Estimated by a model fitted to DFT

According to ML-predicted HSE06, substitutional Al on the Hf site adjacent to the P_O substitutional defect in monoclinic HfO2 (remark: shallow levels aren't counted) has a transition level for +6/+4 relative to the VBM of 1.21 eV.
At the surrogate HSE06 level, substitutional Sn on the Zr site in the first coordination shell of Ba on the Zr sublattice in monoclinic ZrO2 (P21/c) (remark: shallow levels aren't counted) shows a transition level above valence band (+1/0) of 0.65 eV.